Estimated by a model fitted to DFT

tungstenite (WS2) (space group P63/mmc), lutetium at a tungsten site beside silver in place of one tungsten atom | ML-estimated HSE06 (remark: shallow levels aren't counted) | thermodynamic charge transition level (-2/-3) from the valence band 1.48 eV
wurtzite AlN (space group P63mc), Ag_Al-Re_Al pair | estimated HSE06 (remark: shallow levels aren't counted) | thermodynamic -2/-3 level above the valence band 5.54 eV
theta-Al2O3, interstitial Ni and Na at a site normally held by Al on neighbouring sites | ML-estimated HSE06 (remark: shallow levels aren't counted) | 0/-1 thermodynamic level (from VBM) 3.58 eV
zinc-blende GaP (space group F-43m), S on P's site next to interstitial Cr | estimated HSE06 (remark: shallow levels aren't counted) | location of ε(+1/0) above the valence band edge 1.83 eV
4H-SiC, Ge substituting for C immediately neighbouring an interstitial Fe atom | ML-estimated HSE06 (remark: shallow levels aren't counted) | transition level above valence band (+2/+1) 0.62 eV
monoclinic ZrO2, Lu_Zr-Co_i complex | ML-estimated HSE06 (remark: shallow levels aren't counted) | +1/0 charge-state transition energy above the VBM 2.89 eV
C-type Y2O3, substitutional Ni on the Y sublattice paired with a V_Y vacancy | ML-HSE06 (remark: shallow levels aren't counted) | -3/-4 ionization level above the VBM 2.46 eV
hafnon (HfSiO4), La on Hf's site next to W on Hf's site | ML-estimated HSE06 (remark: shallow levels aren't counted) | E(+1/0) − E_VBM 3.23 eV
bulk 2H-WSe2, complex of a Be_W substitution and a N atom occupying a Se site | ML-HSE06 (remark: shallow levels aren't counted) | transition level above valence band (0/-1) 0.19 eV
α-quartz SiO2, complex of As at an O site and F on the O site | ML-HSE06 (remark: shallow levels aren't counted) | thermodynamic +2/+1 level above the valence band 1.48 eV
Hf0.5Zr0.5O2 in hafnia's polar orthorhombic form, with Hf and Zr in alternate (001) planes, carbon in place of one oxygen atom paired with silicon replacing a zirconium atom | ML-estimated HSE06 (remark: shallow levels aren't counted) | ε(+4/+2) − E_V 3.02 eV
zinc-blende GaAs (space group F-43m), single Fe interstitial and interstitial H side by side | ML-predicted HSE06 (remark: shallow levels aren't counted) | location of ε(0/-1) above the valence band edge 1.28 eV
sinoite (Si2N2O), V_O defect with the S-on-O substitution as its nearest neighbour | ML-predicted HSE06 (remark: shallow levels aren't counted) | ε(0/-1) − E_V 5.5 eV
InGaZnO4 (space group P2/m), interstitial H immediately neighbouring a single Ti atom replacing Zn, an ordered alloy | estimated HSE06 (remark: shallow levels aren't counted) | thermodynamic +3/+1 level above the valence band 2.96 eV
bulk hexagonal BN, one Mn atom in an interstitial position and F occupying one N site side by side | estimated HSE06 (remark: shallow levels aren't counted) | transition level above valence band (0/-1) 4.33 eV
bulk 2H-MoS2, substitutional Zn on the Mo site and Zn at a site normally held by Mo side by side | surrogate HSE06 (remark: shallow levels aren't counted) | ε(-2/-3) referenced to the valence band edge 1.11 eV
m-HfO2, nearest-neighbour pair of an extra Cr atom between lattice sites and Y substituting for Hf | estimated HSE06 (remark: shallow levels aren't counted) | ε(-2/-3) above the valence band maximum 5.67 eV
tetragonal SrTiO3 (space group I4/mcm), Nb on Ti's site next to S on O's site | ML-predicted HSE06 (remark: shallow levels aren't counted) | +8/+7 thermodynamic level (from VBM) 0.37 eV
bixbyite In2O3, vacancy left by a missing In atom and the Na-on-In substitution side by side | ML-estimated HSE06 (remark: shallow levels aren't counted) | ε(+1/0) referenced to the valence band edge 0.85 eV
zinc-blende SiGe, F_Ge-O_i pair, an ordered alloy | ML-estimated HSE06 (remark: shallow levels aren't counted) | 0/-1 thermodynamic level (from VBM) 0.79 eV
rhombohedral LaAlO3, Be_Al-Y_La pair | ML-predicted HSE06 (remark: shallow levels aren't counted) | ε(0/-1) referenced to the valence band edge 0.71 eV
zircon (ZrSiO4), single F interstitial paired with As occupying one Si site at nearest-neighbour distance | surrogate HSE06 (remark: shallow levels aren't counted) | thermodynamic charge transition level (0/-2) from the valence band 4.81 eV
wurtzite BeO, Si substituting for Be paired with interstitial N | surrogate HSE06 (remark: shallow levels aren't counted) | +1/-1 level relative to the VBM 6.35 eV
beta-Ga2O3 (space group C2/m), first-neighbour pair formed by the Fe-on-Ga substitution and the C_i defect | ML-estimated HSE06 (remark: shallow levels aren't counted) | ε(+3/+2) above the valence band maximum 0.27 eV